Task: estimate the ML-r2SCAN meta-GGA result for hexagonal SmCaGa (P63/mmc, no. 194) (remark: 4f moments left out).
Answer: net spin moment 0.000 μ_B/atom

Task: estimate the ML-r2SCAN meta-GGA result for cubic ZrTa3C4 (Pm-3m, no. 221).
Answer: net spin moment 0.000 μ_B/atom

Task: estimate the ML-r2SCAN meta-GGA result for monoclinic La17V17Zn6Ge24 (Cm, no. 8).
Answer: net spin moment 0.001 μ_B/atom

Task: estimate the ML-r2SCAN meta-GGA result for tetragonal CrV2O2Se3 (I4/mmm, no. 139).
Answer: net spin moment 0.778 μ_B/atom